Values estimated by a neural network (not calculations):

Crystal	Space group	System	Method	Remark	Result
γ-Sr2GeSe4 (100)/rock-salt potassium fluoride (100), coincidence cell 2	-	-	ML-r2SCAN+rVV10	this method failed a lab check	work per unit area to separate the interface into two free surfaces 0.37 J m-2
Ca3Ge2B4O16	P1, #1	-	ML-r2SCAN+U	-	shear modulus of elasticity 47.4 GPa
ZnCoP2O7	C2, #5	-	ML-DFT (r2SCAN)	-	static k value 11.0
cubic potassium oxide (111)/tetragonal silver aluminum selenide (103) stack, coincidence cell 3	-	-	ML-r2SCAN+rVV10 with HSE06 band edges	-	barrier height for holes going from the film to the substrate 1.40 eV
CuRhS2	R-3m, #166	-	ML-hybrid DFT (HSE06)	-	estimated band gap 1.67 eV
Zr3W/a-HfO2 gate stack, with 2 O/nm² at the interface	-	-	ML-DFT (r2SCAN)	a learned potential made the glass	unrelaxed W_sep 3.63 J m-2
monolayer MoSe2 on ZrSiSe	-	-	ML-r2SCAN+rVV10 with HSE06 band edges	this method failed a lab check	Schottky barrier height for electrons 1.19 eV
LaPb3/β-Ga2O3 (-201) interface	-	-	ML-r2SCAN with HSE06 band edges	this method failed a lab check	Schottky barrier height for electrons -0.05 eV
tetragonal Ba4Sb2O (001)/orthorhombic platinum tetrafluoride (110) stack	-	-	ML-r2SCAN+rVV10 with HSE06 band edges	-	barrier height for holes going from the film to the substrate 2.21 eV
a-As24Se25Si9Te42	-	-	ML-r2SCAN+D3	a learned potential made the glass	estimated gap without tail states 1.27 eV
W alloyed with C (T = 450 K)	-	-	ML-DFT (r2SCAN)	-	GB segregation free energy -2.85 eV
YSc3H8C9O7	R-3	-	ML-r2SCAN, quasi-harmonic to first order	-	r²SCAN orientation-averaged coefficient of linear thermal expansion at 300 K 10.0 10⁻⁶/K
ThAlNi2	Pnma, #62	-	ML-DFT (r2SCAN)	-	estimated band gap 0.00 eV
a-Si0.62La0.34Y0.04OxNy (N/(N+O) = 0.5)	-	-	ML-DFT (r2SCAN)	a learned potential made the glass	static k value 15.0
ZnMo2O5	Cm	-	ML-hybrid DFT (HSE06)	-	estimated band gap 1.35 eV
NaIrF6	R-3m	-	ML-DFT (r2SCAN)	-	estimated band gap 0.51 eV
K3Zn2F7(213)	I4/mmm, #139	-	ML-DFT (r2SCAN)	-	surface formation energy 0.50 J m-2
α-Ti3SiC2 (0001)/trigonal BaMg2Sb2 (0001)	-	-	ML-r2SCAN+rVV10 with HSE06 band edges	this method failed a lab check	Schottky barrier height for electrons 0.01 eV
KLaGeO4	Pnma, #62	-	ML-PBE0	-	formation energy per atom -2.52 eV per atom
Sr0.5Pb0.5Hf0.75Sn0.25O3/K0.5Na0.5SbO3 interface, (001) orientation, at the in-plane lattice constant of PbTiO3	-	-	an ML model of a dielectric-dependent hybrid + spin-orbit coupling	this method failed a lab check	barrier height for holes going from the first layer to the second layer 1.40 eV
LaErCo18Si4	P4/mmm	(102) surface	ML-DFT (r2SCAN)	-	work function Φ 3.98 eV
strontium hafnate/BaZr0.75Hf0.25O3 interface, (001) orientation, at the in-plane lattice constant of PbHf0.75Sn0.25O3	-	-	an ML model of a dielectric-dependent hybrid + spin-orbit coupling	this method failed a lab check	barrier height for electrons going from the first layer to the second layer -0.99 eV
AlNS2Cl6	P21/m, #11	-	ML-r2SCAN+rVV10	-	estimated band gap 2.07 eV
MgCN2 (magnesium cyanamide)	R-3m, #166	temperature: 300	ML-DFT (r2SCAN)	-	average LTC at 300 K excluding isotope scattering, from r2SCAN Boltzmann transport calculations 26.5 W/m-K
stannite Cu2CdSnTe4 (001)/rhombohedral MgPdF6 (0001) stack, coincidence cell 2	-	-	ML-r2SCAN+rVV10 with HSE06 band edges	-	barrier height for holes going from the film to the substrate 3.39 eV
YFeSiO5	Ibam, #72	-	ML-hybrid DFT (HSE06)	-	estimated band gap 3.75 eV
CaNi2As2	P4/nmm, #129	-	ML-DFT (r2SCAN)	-	estimated band gap 0.00 eV
SrCu3Ir4O12	Im-3	neutral Sr vacancy, Sr-rich	ML-DFT (r2SCAN)	-	defect formation enthalpy ΔHf 6.33 eV
a-Si0.69Al0.31OxNy (N/(N+O) = 0.56)	-	-	ML-DFT (r2SCAN)	a learned potential made the glass	static k value 7.8
BaNiF6 (barium hexafluoronickelate(IV))	R-3m, #166	-	ML-r2SCAN and r2SCAN+rVV10	-	static k value 7.3
ordered Mg0.25Zn0.75O(100)	P-43m, #215	from the bulk band edges	ML-r2SCAN+rVV10	-	ionization potential 5.68 eV
anti-ThCr2Si2-type Gd2BiO2 (001)/cubic zinc aluminate (110), coincidence cell 4	-	-	ML-r2SCAN+rVV10 with HSE06 band edges	this method failed a lab check; 4f levels left out	Schottky barrier height for electrons 2.04 eV